Task: estimate the ML-r2SCAN meta-GGA result for MnZn₂Ir (P4/mmm).
Answer: elastic constant (C12) 113 GPa

Task: estimate the ML-r2SCAN meta-GGA result for Fe₃CoRh₂As₃ (Amm2).
Answer: elastic constant (C12) 130 GPa

Q: What does ML-r²SCAN+rVV10 and r²SCAN give for MgZnGe2As4 (I-4)?
A: The elastic constant (C12) is 48 GPa.

Q: What does ML-r2SCAN meta-GGA give for La16Co3CuNiAg3 (Pmma)?
A: The elastic constant (C12) is 28 GPa.

Q: What does ML-r2SCAN meta-GGA give for BaHf₂PdF₁₂ (P1)?
A: The elastic constant (C12) is 22 GPa.

Q: What does ML-r2SCAN meta-GGA give for B₂Te₃Ga (P6₃/mmc)?
A: The elastic constant (C12) is 26 GPa.

Q: What does ML-r2SCAN meta-GGA give for Lu₃SbO₇ (Cmcm)?
A: The elastic constant (C12) is 106 GPa.

Q: What does ML-r2SCAN meta-GGA give for LaCr2In7 (I4/mmm)?
A: The elastic constant (C12) is 28 GPa.

Task: estimate the ML-r²SCAN+rVV10 result for SbSSe (C2/m).
Answer: elastic constant (C12) 17 GPa

Task: estimate the ML-r²SCAN+rVV10 result for C10H13PbOSe (P-1).
Answer: elastic constant (C12) 7 GPa

Q: What does ML-r2SCAN meta-GGA give for HgPd₃Te₄ (P3̄m1)?
A: The elastic constant (C12) is 52 GPa.

Q: What does ML-r2SCAN meta-GGA give for Ti₃CuC (Cmcm)?
A: The elastic constant (C12) is 105 GPa.

Task: estimate the ML-r2SCAN meta-GGA result for K2P2O5F2 (C2/c).
Answer: elastic constant (C12) 15 GPa

Q: What does ML-r²SCAN+rVV10 give for HfMo₂O₈ (C2/m)?
A: The elastic constant (C12) is 26 GPa.

Q: What does ML-r2SCAN meta-GGA give for LaPtZn₂ (Pmmn)?
A: The elastic constant (C12) is 68 GPa.

Q: What does ML-r2SCAN meta-GGA give for BaCu₃Se₃ (Pnma)?
A: The elastic constant (C12) is 38 GPa.

Q: What does ML-r²SCAN+rVV10 give for Ba₂PtY (R3m)?
A: The elastic constant (C12) is 19 GPa.

Q: What does ML-r2SCAN meta-GGA give for KSeO2F (P21/m)?
A: The elastic constant (C12) is 14 GPa.

Task: estimate the ML-r²SCAN+U result for Y₂Ru₂O₇ (Fd3̄m).
Answer: elastic constant (C12) 143 GPa

Q: What does ML-r²SCAN+rVV10 give for Sr₂YSbSe₅ (Cmc2₁)?
A: The elastic constant (C12) is 27 GPa.

Q: What does ML-r2SCAN meta-GGA give for TaV₃ (P3m1)?
A: The elastic constant (C12) is 155 GPa.

Q: What does ML-r²SCAN+rVV10 and r²SCAN give for Na₂ZnSiSe₄ (I4̄2m)?
A: The elastic constant (C12) is 22 GPa.

Q: What does ML-r2SCAN meta-GGA give for Ta₂Nb₅Mo (I4/mmm)?
A: The elastic constant (C12) is 154 GPa.

Q: What does ML-r2SCAN meta-GGA give for Sr3Bi4In2 (C2/m)?
A: The elastic constant (C12) is 24 GPa.